Estimated by a model fitted to DFT

When Ag_Si bound to a nearest-neighbour Si vacancy, q = +1 in Si (Fd-3m) (diamond-cubic) is calculated with ML-estimated r2SCAN, the migration energy is 1.31 eV.
When a complex of magnesium replacing a silicon atom and selenium on the silicon site in 4H-SiC is calculated with ML-predicted HSE06, the binding energy (positive if they attract) (between neutral defects) is 4.31 eV.